Surrogate-model predictions

- P21/c NdPO4(001) on I-42d CuAlS2(101): surrogate r2SCAN+rVV10 work of separation 0.8 J/m2
- MgPSe3(0001) with a Cs2PtCl6(111) overlayer: surrogate r2SCAN+rVV10 work of separation 0.21 J/m2
- CoAsS(120) with an IrSi(010) overlayer: surrogate r2SCAN+rVV10 (remark: this method failed a lab check: work of separation) work of separation 2 J/m2
- V(100) with a PrCd(100) overlayer: surrogate r2SCAN+rVV10 work of separation 2.84 J/m2
- Pd3Sn(111) with a body-centered cubic W(111) overlayer: surrogate r2SCAN+rVV10 work of separation 3.68 J/m2
- Fm-3m Cu(110) on I41/a SrMoO4(101): surrogate r2SCAN+rVV10 (remark: this method failed a lab check: work of separation) work of separation 0.76 J/m2
- Fm-3m ErAs(100) on Pmmn Cu3Al(021): surrogate r2SCAN+rVV10 work of separation 1.92 J/m2
- Ru(10-10) with a HgIn(10-14) overlayer: surrogate r2SCAN+rVV10 work of separation 2.82 J/m2
- In2Ge2O7(010) with a Ti3O(0001) overlayer: surrogate r2SCAN+rVV10 (remark: this method failed a lab check: work of separation) work of separation 3.93 J/m2
- NiBr2(0001) with a Hf(10-11) overlayer: surrogate r2SCAN+rVV10 (remark: this method failed a lab check: work of separation) work of separation 0.59 J/m2
- BP(111)B with a RhSi(111) overlayer: surrogate r2SCAN+rVV10 (remark: this method failed a lab check: work of separation) work of separation 3.19 J/m2
- RhTe(10-10) with a TaN(10-10) [P-6m2] overlayer: surrogate r2SCAN+rVV10 work of separation 0.51 J/m2